According to ML-r2SCANh, ZnInAlO4 (R3m) has an ion-clamped dielectric constant of 3.53.
According to ML-HSE06, Tl3Y3HfS8 (R-3m) has an ion-clamped dielectric constant of 6.14.
At the ML-r2SCAN level, orthorhombic K1 Lu1 Te3 Zn1 (No. 63) shows an ion-clamped dielectric constant (r²SCAN) of 6.35.
According to ML-HSE06, Sb2O5 (P21) has an ion-clamped dielectric constant of 3.89.
According to ML-r2SCAN, rhombohedral B1 N2 O4 Rb2 Y3 (No. 166) has an ion-clamped dielectric constant (r²SCAN) of 3.73.
According to ML-r2SCAN, orthorhombic Ge6 I15 K2 Na1 (No. 63) has an ion-clamped dielectric constant (r²SCAN) of 6.80.
At the ML-r2SCAN level, trigonal Ag1 O4 Sc2 Tl1 (No. 164) shows an ion-clamped dielectric constant (r²SCAN) of 6.10.
At the ML-r2SCANh level, monoclinic As4 In2 Mg1 Si1 (No. 7) shows an ion-clamped dielectric constant of 9.4.
At the ML-r2SCAN level, monoclinic Al1 Cd1 Ge2 Mg1 N5 (No. 4) shows an ion-clamped dielectric constant (r²SCAN) of 5.10.
According to ML-r2SCAN, Fe2GeS4 (R3m) has an ion-clamped dielectric constant (r²SCAN) of 12.9.
At the ML-r2SCAN and r2SCAN+rVV10 level, orthorhombic Ag1 Rb2 Se4 V1 (No. 70) shows an ion-clamped dielectric constant of 5.02.
According to ML-HSE06, tetragonal Al1 Fe1 Mn1 S4 (No. 91) has an ion-clamped dielectric constant of 7.71.